Rough figures, taken from calculations and perturbed at random

[approximate hybrid DFT (HSE06)] c-silicon, N–vacancy pair (Va_Si–N_Si): binding energy (neutral pair from neutral constituents, > 0 is attractive) = 2.42 eV
[approximate hybrid DFT (HSE06)] wurtzite gallium nitride, Zn–Ge complex (Zn_Ga–Ge_Ga): binding energy (neutral pair from neutral constituents, > 0 is attractive) = 3.3 eV
[approximate hybrid DFT (HSE06)] α-quartz silica, vacancy–B complex (Va_O–B_Si): binding energy (neutral pair from neutral constituents, > 0 is attractive) = 3.86 eV
[approximate hybrid DFT (HSE06)] monoclinic hafnium oxide, Si–Lu complex (Si_Hf–Lu_Hf) (remark: the host may rearrange around Lu_Hf–Si_Hf(+1)): binding energy (Fermi level at the host's own trapped hole's level, > 0 is attractive) = 0.26 eV
[approximate hybrid DFT (HSE06)] zinc-blende gallium phosphide (No. 216), vacancy–Mg complex (Va_Ga–Mg_Ga) (remark: Mg_Ga–v_Ga(0) can rearrange into a lower defect; Mg_Ga–v_Ga can rearrange into a lower defect; v_Ga can rearrange into a lower defect): binding energy (Mg_Ga′ + Va_Ga^{×} + h⁺ -> (Mg_Ga-Va_Ga)^{×}, > 0 is attractive) = 0.95 eV
[approximate hybrid DFT (HSE06)] cubic diamond (carbon), Sn–vacancy pair (Va_C–Sn_C): binding energy (Sn_C^{×} + Va_C^{×} -> (Sn_C-Va_C)^{×}, > 0 is attractive) = 9.6 eV
[approximate hybrid DFT (HSE06)] Cu2O (Pn-3m), interstitial H next to interstitial H: binding energy (Fermi energy at the valence band edge, > 0 is attractive) = -0.06 eV
[approximate hybrid DFT (HSE06)] 4H-silicon carbide, Be–B complex (Be_Si–B_Si): binding energy (B_Si′ + Be_Si^{×} -> (B_Si-Be_Si)′, > 0 is attractive) = 0.73 eV
[approximate hybrid DFT (HSE06)] bixbyite indium oxide, vacancy–Ga complex (Va_O–Ga_In): binding energy (Ga_In^{×} + Va_O^{••} -> (Ga_In-Va_O)^{••}, > 0 is attractive) = 0.16 eV
[approximate hybrid DFT (HSE06)] rock-salt magnesium oxide, vacancy–B complex (Va_Mg–B_Mg): binding energy (B_Mg^{•} + Va_Mg^{•} -> (B_Mg-Va_Mg)^{••}, > 0 is attractive) = 0.49 eV
[approximate hybrid DFT (HSE06)] 2H-tungsten diselenide (No. 194), N–N complex (N_Se–N_Se): binding energy (N_Se^{×} + N_Se^{×} -> (N_Se-N_Se)^{×}, > 0 is attractive) = 0.07 eV
[approximate hybrid DFT (HSE06)] HfZrO4 (Pc), La on Zr's site next to Sr on Hf's site, an ordered alloy: binding energy (neutral pair from neutral constituents, > 0 is attractive) = 0.42 eV
[approximate hybrid DFT (HSE06)] w-aluminum nitride, O–Ga complex (O_N–Ga_Al): binding energy (Fermi energy at the valence band edge, > 0 is attractive) = -0.34 eV
[approximate hybrid DFT (HSE06)] monoclinic gallium oxide, Ti–N complex (Ti_Ga–N_O): binding energy (N_O′ + Ti_Ga^{•} -> (N_O-Ti_Ga)^{×}, > 0 is attractive) = 0.43 eV
[approximate hybrid DFT (HSE06)] anatase titanium dioxide (No. 141), N–Al complex (N_O–Al_Ti) (remark: the host may rearrange around Al_Ti–N_O(0)): binding energy (neutral pair from neutral constituents, > 0 is attractive) = 1.23 eV
[approximate hybrid DFT (HSE06)] cubic gallium arsenide, vacancy–Ga complex (Va_As–Ga_As) (remark: Ga_As–v_As can rearrange into a lower defect; v_As can rearrange into a lower defect): binding energy (neutral pair from neutral constituents, > 0 is attractive) = 1.3 eV
[approximate hybrid DFT (HSE06)] romarchite (tin monoxide), K–F complex (K_Sn–F_O): binding energy (neutral pair from neutral constituents, > 0 is attractive) = 1.24 eV
[approximate hybrid DFT (HSE06)] A-type lanthanum oxide, oxygen divacancy (Va_O–Va_O): binding energy (Va_O′′ + Va_O′′ -> (Va_O-Va_O)′′′′, > 0 is attractive) = -0.37 eV
[approximate hybrid DFT (HSE06)] baddeleyite (zirconia), Ta–Mg complex (Ta_Zr–Mg_Zr): binding energy (Mg_Zr′′ + Ta_Zr^{×} -> (Mg_Zr-Ta_Zr)′′, > 0 is attractive) = 0.05 eV
[approximate hybrid DFT (HSE06)] α-alumina, O–F complex (O_i–F_O) (remark: F_O–O_i(0) has rearranged away from the named sites): binding energy (neutral pair from neutral constituents, > 0 is attractive) = 5.62 eV
[approximate hybrid DFT (HSE06)] zinc-blende AlAs (F-43m), C on As's site next to O on As's site: binding energy (C_As′ + O_As′ -> (C_As-O_As)′′, > 0 is attractive) = 0.15 eV
[approximate hybrid DFT (HSE06)] 2H-MoS2 (P63/mmc), Ta on Mo's site next to interstitial H: binding energy (Ta_Mo′ + H_i^{•} -> (Ta_Mo-H_i)^{×}, > 0 is attractive) = 0.4 eV
[approximate hybrid DFT (HSE06)] tetragonal zirconium silicate (ZrSiO4) (No. 141), H–vacancy complex (H_i–Va_Zr) (remark: v_Zr(-4) may not be converged): binding energy (Va_Zr′′′′ + H_i^{•} -> (Va_Zr-H_i)′′′, > 0 is attractive) = 3.31 eV
[approximate hybrid DFT (HSE06)] wurtzite zinc oxide, Li–Cl complex (Li_Zn–Cl_O) (remark: Li_Zn probably holds its hole too weakly here): binding energy (Cl_O^{•} + Li_Zn′ -> (Cl_O-Li_Zn)^{×}, > 0 is attractive) = 0.99 eV